Surrogate-model predictions for real and hypothetical materials

Calculations on the GaAsSb (Sb content 31.25%)/In₀.₀₆₂₅Al₀.₈₁₂₅Ga₀.₁₂₅As heterojunction, strained to In₀.₅Al₀.₅As (001) with ML-HSE06+SOC (remark: this method failed a lab check) yield an electron barrier from the first layer into the second of 0.36 eV. With ML-HSE06+SOC, we obtain for the SiGe (Ge content 71.875%)/SiGe (Ge content 81.25%) heterojunction, strained to Si₀.₂₅Ge₀.₇₅ (001) (remark: this method failed a lab check) an electron barrier from the first layer into the second of 0.08 eV. With ML-HSE06+SOC, we obtain for the AlGaAs (Al content 6.25%)/In₀.₅₆₂₅Al₀.₃₇₅Ga₀.₀₆₂₅P heterojunction, strained to GaAs (110) (remark: this method failed a lab check) an electron barrier from the first layer into the second of 0.15 eV. Calculations on the HgO/InAlN (In content 37.5%) heterojunction, strained to Cd₀.₂₄Zn₀.₇₆O (101̄0) with ML-HSE06+SOC (remark: this method failed a lab check) yield an electron barrier from the first layer into the second of 0.80 eV. Calculations on In0.0625Ga0.9375As/In0.125Al0.75Ga0.125As0.75Sb0.25 on GaAs(001) with ML-HSE06+SOC (remark: this method failed a lab check) yield an electron barrier from the first layer into the second of 0.22 eV. With ML-HSE06+SOC, we obtain for Al0.625Ga0.375N/In0.125Al0.875N on AlN(10−10) (remark: this method failed a lab check) an electron barrier from the first layer into the second of -0.22 eV. With ML-HSE06+SOC, we obtain for the CdS₀.₃₇₅Se₀.₅₆₂₅Te₀.₀₆₂₅/AlAsSb (Sb content 43.75%) heterojunction, strained to InP (001) (remark: this method failed a lab check) an electron barrier from the first layer into the second of 1.04 eV. Calculations on the ZnCdSe (Zn content 18.75%)/Zn₀.₃₁₂₅Mg₀.₆₈₇₅Se₀.₀₆₂₅Te₀.₉₃₇₅ heterojunction, strained to InP (001) with ML-HSE06+SOC (remark: this method failed a lab check) yield an electron barrier from the first layer into the second of 1.36 eV. With ML-HSE06+SOC, we obtain for the GaAsSb (Sb content 18.75%)/GaSb heterojunction, strained to InAs (110) (remark: this method failed a lab check) an electron barrier from the first layer into the second of 0.93 eV. With ML-HSE06+SOC, we obtain for the In₀.₂₅Ga₀.₇₅As₀.₄₃₇₅P₀.₅₆₂₅/InAlSb (In content 18.75%) heterojunction, strained to In₀.₈₇₅Al₀.₁₂₅As (001) (remark: this method failed a lab check) an electron barrier from the first layer into the second of 0.89 eV. Calculations on the AlGaAs (Al content 50%)/InAlP (In content 81.25%) heterojunction, strained to InAs (001) with ML-HSE06+SOC (remark: this method failed a lab check) yield an electron barrier from the first layer into the second of -0.02 eV. With ML-HSE06+SOC, we obtain for AlN/Mg0.125Zn0.875O on GaN(10−10) (remark: this method failed a lab check) an electron barrier from the first layer into the second of -1.36 eV.